# Neural-network predictions for known or invented materials

Calculations on Fm-3m CrN(100) on P21/c LaTaO4(001) with ML-r²SCAN+rVV10 with HSE06 band edges yield a ΔE_v (CrN relative to LaTaO4) of 2.64 eV.
Calculations on Cs3K2CaTa5Bi2O19 [P2, no. 3] with ML-r²SCAN yield a high-frequency dielectric constant of 3.95.
With ML-r²SCAN, we obtain for Y2VGa4SiNi [I-42m] a plasma frequency of 2.29 eV.
With ML-r²SCAN+U, we obtain for Ca2MnSnO6 [Pmmn, no. 59] a conduction-band effective mass of 0.82 mₑ.